Surrogate-model predictions

According to estimated HSE06, Sn at a site normally held by Al next to the F interstitial in corundum (Al2O3) has a fixed-charge binding energy for Sn_Al(+1) + F_i(-1) → Sn_Al–F_i(0) of 0.79 eV. According to estimated HSE06, Re migration by the vacancy mechanism in SiC in P63mc (4H, on Si's site, paired with a vacancy of Si, charge -2) has an energy barrier for diffusion (excluding formation) of 3.36 eV. According to ML-estimated HSE06, a nearest-neighbor pair of substitutional magnesium on the hafnium sublattice and beryllium in place of one hafnium atom in monoclinic HfO2 has a binding energy (positive if they attract) (Be_Hf(0) + Mg_Hf(0) → Be_Hf–Mg_Hf(0)) of 1.46 eV.